# Predictions of a model fitted to DFT for known or invented materials

Sn(100)/MgWO4(010) interface
functional: ML-r2SCAN+rVV10 with HSE06 band edges
ΦBn: 0.90 eV

CuZn(110) on Si2N2O(110) (sinoite structure)
functional: ML-r2SCAN+rVV10 with HSE06 band edges
ΦBn: 4.17 eV

Pt3Sn(111)/BaO(001) interface
functional: ML-r2SCAN+rVV10 with HSE06 band edges
ΦBn: 1.70 eV

Zn(0001)/SrF2(111) interface
functional: ML-r2SCAN+rVV10 with HSE06 band edges
ΦBn: 3.39 eV

Au(111)/LaAlO3(11−20) interface
functional: ML-r2SCAN+rVV10 with HSE06 band edges
ΦBn: 2.12 eV

La(001)/CeO2(111) interface
functional: ML-r2SCAN+rVV10 with HSE06 band edges
ΦBn: 0.67 eV

Mo(110) on LaScO3(010) (orthorhombic perovskite structure)
functional: ML-r2SCAN+rVV10 with HSE06 band edges
ΦBn: 2.29 eV

Pt3Sn(111) on ZnGa2O4(001) (spinel structure)
functional: ML-r2SCAN+rVV10 with HSE06 band edges
ΦBn: 1.52 eV